Neural-network predictions for materials that may not exist (not calculations)

Calculations on amorphous Sb13Ge14Se73 with ML-hybrid DFT (HSE06) (remark: a learned potential made the glass) yield a predicted bandgap energy with band tails omitted of 2.04 eV.